* film of MoSe2 (0001) (P63/mmc) on GaN (110) (F-43m): ML-r²SCAN+rVV10 with HSE06 band edges valence offset (film less substrate) 1.08 eV
* Si4O2F12 in No. 14, (10-3) surface plane: ML-r²SCAN+rVV10 surface energy 0.18 J/m2
* (SiO2)0.632(Al2O3)0.17(MgO)0.199 glass: an ML model of a learned potential density 2.47 g/cm³
* Fe3B2RhW in No. 40, boron–iron anti-site defect pair, charge: 0: ML-r2SCAN meta-GGA energy to exchange two nearby atoms 2.61 eV
* AuNi3Ge4 in No. 6: ML-r2SCAN meta-GGA plasma frequency 4.87 eV
* Al2CuAgO4 in No. 187, tantalum atom occupying a copper lattice site (Ta_Cu): ML-r²SCAN with HSE06 band edges (remark: further charges may be stable) transition level above valence band (+1/0) 1.79 eV
* Si2ZnN in No. 63, (010) surface plane: ML-r2SCAN meta-GGA work function 4.31 eV
* Sr3(AsS4)2 in R-3m, (0001) surface: ML-r²SCAN+rVV10 ionization energy 4.50 eV
* In3SiS4 in No. 217: ML-r2SCAN meta-GGA formation energy -0.51 eV/atom
* BaSr8Mn2H12C4O12 in No. 2: ML-r²SCAN+rVV10 formation energy -1.76 eV/atom
* ScSb on Si(111), with segregated S: ML-r²SCAN with HSE06 band edges (remark: this method failed a lab check) electron barrier 0.33 eV
* HfAl5CuGe3O17 in C2/c, interstitial Sr: an ML model of the study of a defect (r²SCAN, against HSE06's band edges, with one trapped carrier's self-interaction removed) (remark: further charges may be stable) defect's formation energy in mid-gap, under the growth that favours it 4.86 eV
* PbTiO3/BaSnO3 interface, strained to GdScO3 (001): an ML model of a dielectric-dependent hybrid+SOC (remark: this method failed a lab check) hole barrier from the first layer into the second 1.74 eV
* F4Cl in No. 1: ML-r²SCAN+rVV10 formation energy -0.58 eV/atom
* (TiO2)0.734(La2O3)0.146(Nb2O5)0.12 glass: ML-r²SCAN with HSE06's shift (remark: a learned potential made the glass; this method failed a lab check) predicted Tauc gap 4.23 eV
* Ni3VP4O16 in No. 6: ML-HSE06 hybrid DFT predicted band gap 0.79 eV